Predictions of a model fitted to DFT for real and hypothetical materials

A La atom occupying a Ba lattice site (La_Ba) in Sc₂BaSe₄ [Pnma, orthorhombic] (under the most favorable growth conditions for the defect) was studied in ML-r2SCAN+rVV10 with HSE06 band edges (remark: further charges may be stable), where its defect formation enthalpy with the Fermi energy at midgap equals -0.68 eV.